Approximate values from a learned model (not calculations).

With ML-r²SCAN, we obtain for the vanadium zirconium germanide VZr2Ge (space group P4mm) a lightness (L*) of 78.4.

With ML-r²SCAN, we obtain for intermetallic NbPd9Bi2 (space group P4/mmm) a lightness (L*) of 83.0.

Calculations on the scandium titanium molybdenum nitride Sc2Ti5MoN8 (space group I4/mmm) with ML-r²SCAN yield a lightness (L*) of 81.6.

Calculations on intermetallic Hf2Ta (space group C2/m) with ML-r²SCAN yield a lightness (L*) of 77.1.